ML-r²SCAN+rVV10 gives body-centered cubic V(111) on rhombohedral InSe(0001) (remark: this method failed a lab check) an interfacial work of separation of 2.54 J/m². ML-r²SCAN+rVV10 predicts that F-43m CdTe(110) on P-3m1 TiS2(0001) (remark: this method failed a lab check) has an interfacial work of separation of 0.22 J/m². ML-r²SCAN+rVV10 gives R-3m CdCl2(0001) on Aea2 Si2CN4(100) (remark: this method failed a lab check) an interfacial work of separation of 0.21 J/m². ML-r²SCAN+rVV10 predicts that cubic SrCl2(111) on orthorhombic BaPdS2(010) (remark: this method failed a lab check) has an interfacial work of separation of 0.34 J/m².